Estimates, from a fitted model

For each compound: ML-estimated hardness H [HV]; ML-estimated formation enthalpy [eV/atom]
Sm(FeNb)2: 603 -0.08
Ti2Al0.69Sn0.31C: 532 -0.76
HfGaMo: 751 -0.42
ZrTi$_{2}$Ni$_{2}$Pd$_{2}$In$_{4}$: 583 -0.51
Dy$_{3}$FeGeS$_{7}$: 440 -1.64
Fe$_{5}$P$_{2}$Si: 900 -0.47
Ni$_{2}$IH$_{3}$ (Cmcm): 270 -0.10
Co$_{1.32}$Cr$_{0.68}$FeGe: 669 -0.21